Estimates, from a fitted model

Per our discussion, Co₂W₃N has an ML-estimated room-temperature resistivity of 65 μΩ cm. Per our discussion, LaPt₂P₂ has an ML-estimated room-temperature resistivity of 55 μΩ cm.